However they are worded, all statements below give machine-learned estimates of the named method's results, not calculations or measurements. Some random noise has been added.

With ML-HSE06, the neutral-pair binding energy (positive when the pair is more stable than its separate neutral parts) for the Li_i defect and As substituting for Si side by side in 4H-SiC is 0.7 eV.
For the C_Si substitutional defect at the interface of Si(001) with an overlayer of VGe2 (remark: an idealized interface), the ML-r2SCAN dopant segregation energy (positive if the dopant prefers the semiconductor interior to every interface site) is -1.2 eV.
Estimated energy of segregation (dopant at the optimal interface site minus dopant in the semiconductor) for Al occupying one Ge site sitting between the Al film and the Ge(001) surface (remark: an idealized interface) (ML-r2SCAN): -0.1 eV.
For Sr substituting for Y directly beside one As atom in place of a host O atom in Y2O3, the pair stabilization energy (energy saved by combining two neutral defects into a neutral complex) at the ML-HSE06 level of theory is 1.5 eV.
Checked the ML-HSE06 binding energy (drop in energy from two distant neutral defects to one neutral pair) for the nearest-neighbour configuration of one Li atom in an interstitial position and interstitial C in Si3N4 and got 2.7 eV.
Entry for Cl at a site normally held by O immediately neighbouring C substituting for O in rutile GeO2: ML-HSE06 complex binding energy (sum of the two neutral formation energies minus that of the neutral pair) = 1.9 eV.
Method: ML-HSE06; property: interstitial detachment energy (cost of moving the added interstitial far from the cluster, all species neutral); structure: the C interstitial held at a cluster of three Sb substituted next to a vacancy in silicon; value: about 2.3 eV.
Turning to N at a site normally held by Si at the interface of V3Ge on Si(111) (remark: an idealized interface), the ML-r2SCAN dopant segregation energy (positive if the dopant prefers the semiconductor interior to every interface site) amounts to -3.3 eV.
[ML-r2SCAN] The best-site segregation energy (interface minus semiconductor interior) for the Pt interstitial at the buried interface of TaB2-covered Si(001) (remark: an idealized interface) is -2.2 eV.
The ML-HSE06 defect-pair binding energy for Sb at a site normally held by O and one Cr atom in place of a host La atom on neighbouring sites in hexagonal La2O3 (remark: all defects neutral) is 1.68 eV.
Turning to substitutional Cu on the Ge site in the first coordination shell of a substitutional Cr atom in germanium, the ML-HSE06 defect-pair binding energy (all species neutral, positive for attraction) amounts to 0.2 eV.
Turning to the Ag interstitial bound to the dopant-decorated vacancy BeV in Si (Fd-3m), the ML-HSE06 attachment energy (one extra neutral interstitial joining a neutral cluster, positive if bound) amounts to 4.4 eV.
